Surrogate-model predictions for materials that may not exist:

[ML-DFT-r2SCAN] Ag2Cu2O13SbV3 (I-4): spacing between the uppermost valence band and the next one of like spin = 0.011 eV
[ML-r2SCAN+U] Ga4Fe2O9 (P-3c1): spacing between the uppermost valence band and the next one of like spin = 0.002 eV